## YScZnIn [F-43m, #216]
ML-DFT (r2SCAN) results
incompressibility: 70 GPa

## 33.3Al2O3–44.4GeO2–16.7SnO2–5.6Ga2O3 glass (mol%)
ML-r²SCAN+rVV10 results
remark: a learned potential made the glass
mass density (ρ): 4.31 g cm⁻³

## La2PdPt4Sn3 [P-4m2, #115]
ML-DFT (r2SCAN) results
plasma energy: 3.87 eV

## Sn(100) on Sr-ended SrZrO3(010) (orthorhombic perovskite structure)
ML-r²SCAN+rVV10 with HSE06 band edges results
n-type Schottky barrier: 1.60 eV

## baghdadite (Ca3ZrSi2O9), F atom occupying an O lattice site (FO)
ML-hybrid DFT (HSE06) results
remark: further charges may be stable
charge-state transition level (+/0) referenced to the VBM: 5.41 eV

## Ca6Ta7N14 [R-3, #148]
ML-DFT (r2SCAN) results
formation energy per atom: -1.40 eV per atom

## ordered NiPtBr4.5Cl1.5 [P-31c, #163], (0001) surface plane
ML-r²SCAN+rVV10 results
ionization potential (IP): 6.95 eV

## tantalum(IV) oxide (TaO2) [P42/mnm, #136], (100) surface plane
ML-RPBE results
adsorption energy of atomic hydrogen at the GGA-RPBE level: -0.24 eV